Values estimated by a neural network for real and hypothetical materials

| crystal | symmetry | functional | bare Drude plasma energy [eV] |
|---|---|---|---|
| Mg2ZrPt9 | P4/mmm | ML-r2SCAN | 4.73 |